Machine-learning estimates, not calculations

At the ML-r2SCAN+rVV10 level, Ag(001) in contact with TiAl-ended Ti3AlN(111) (remark: this method has passed no lab check, and failed one on pairs that react) shows an ideal work of separation (W_sep) of 2.76 J m⁻². According to ML-r2SCAN+rVV10, P-6m2 TaN(10-10) on P6/mmm YSi2(11-20) has a separation work of 1.47 J m⁻². At the ML-r2SCAN+rVV10 level, B2 YAg(110) on top of tetragonal Ni3P(110) shows a separation work of 2.88 J m⁻². At the ML-r2SCAN+rVV10 level, α-W(110) on top of cubic NbO(110) shows a separation work of 2.45 J m⁻². At the ML-r2SCAN+rVV10 level, cubic LaS(100) on top of orthorhombic PbO(100) (remark: this method failed a lab check: work of separation) shows a separation work of 0.52 J m⁻². At the ML-r2SCAN+rVV10 level, La(001) on WB(110) (α-MoB structure) (remark: this method has passed no lab check, and failed one on pairs that react) shows an ideal work of separation (W_sep) of 2.91 J m⁻². According to ML-r2SCAN+rVV10, tetragonal TiAl3(101) on top of rutile RuO2(101) has a separation work of 4.5 J m⁻². According to ML-r2SCAN+rVV10, cubic ScSb(100) on top of tetragonal NbP(001) has a separation work of 2.56 J m⁻². According to ML-r2SCAN+rVV10, tetragonal Mo3B2(201) on top of rhombohedral B6As(10-11) (remark: this method failed a lab check: work of separation) has a separation work of 3.39 J m⁻². According to ML-r2SCAN+rVV10, ferroelectric orthorhombic ZrO2(100) on top of orthorhombic MgTi2O5(001) has a separation work of 1.31 J m⁻². According to ML-r2SCAN+rVV10, cubic LuMg(100) on top of cubic BaMoO3(100) has a separation work of 3.16 J m⁻². According to ML-r2SCAN+rVV10, rhombohedral Pt2Te3(0001) on top of hexagonal ZrNi3(0001) has a separation work of 1.86 J m⁻². According to ML-r2SCAN+rVV10, Fm-3m Ag(111) on I4/mmm Dy2O2Te(103) (remark: this method failed a lab check: work of separation) has a separation work of 0.9 J m⁻². According to ML-r2SCAN+rVV10, orthorhombic CaSO4(100) on top of 4H-CdBr2(0001) [4H polytype] has a separation work of 0.18 J m⁻². At the ML-r2SCAN+rVV10 level, Fm-3m LaN(100) on I-42d CuInS2(101) shows a separation work of 1.02 J m⁻². According to ML-r2SCAN+rVV10, MAX-phase Zr2InN(0001) on top of rhombohedral Ti2O3(0001) has a separation work of 2.14 J m⁻². At the ML-r2SCAN+rVV10 level, scheelite CaWO4(001) on top of cubic C(110) shows a separation work of 1.26 J m⁻². According to ML-r2SCAN+rVV10, Li(110) on CoSi(110) (FeSi structure) (remark: this method has passed no lab check, and failed one on pairs that react) has an ideal work of separation (W_sep) of 2.25 J m⁻². At the ML-r2SCAN+rVV10 level, trigonal Ti2O(0001) on top of hexagonal PtSn(10-11) shows a separation work of 4.07 J m⁻². At the ML-r2SCAN+rVV10 level, orthorhombic CrSBr(001) on top of cubic AgBr(100) shows a separation work of 0.25 J m⁻². At the ML-r2SCAN+rVV10 level, bcc Cr(110) on top of hexagonal Ru(10-11) shows a separation work of 5.36 J m⁻². At the ML-r2SCAN+rVV10 level, delafossite PtCoO2(0001) on top of hexagonal Tm(0001) shows a separation work of 6.7 J m⁻². At the ML-r2SCAN+rVV10 level, P-31m Ta2N(10-10) on P4/mmm FePt(101) shows a separation work of 4.06 J m⁻². According to ML-r2SCAN+rVV10, fcc Cu(111) on top of tetragonal GeO2(101) (remark: this method failed a lab check: work of separation) has a separation work of 1.52 J m⁻².